Pt3SnO8 in Pmn21
functional: ML-r2SCAN
bulk modulus: 208 GPa

amorphous Si53Ta47 oxide
functional: ML-r2SCAN
remark: a learned potential made the glass
static dielectric constant: 8.5